{"compound": "a-ZrO2/HfPt interface", "method": "ML-DFT-r2SCAN", "remark": "a learned potential made the glass", "unrelaxed work of separation [J/m²]": 3.83}
{"compound": "a-ZrO2/PbW interface", "method": "ML-DFT-r2SCAN", "remark": "a learned potential made the glass", "unrelaxed work of separation [J/m²]": 0.35}
{"compound": "BaCd on amorphous HfO2 with 7 O/nm² between them", "method": "ML-DFT-r2SCAN", "remark": "a learned potential made the glass", "unrelaxed work of separation [J/m²]": 2.93}
{"compound": "a-ZrO2/crystalline Nb3TcC4 interface, interfacial oxygen 4.5 nm⁻²", "method": "ML-DFT-r2SCAN", "remark": "a learned potential made the glass", "unrelaxed work of separation [J/m²]": 3.20}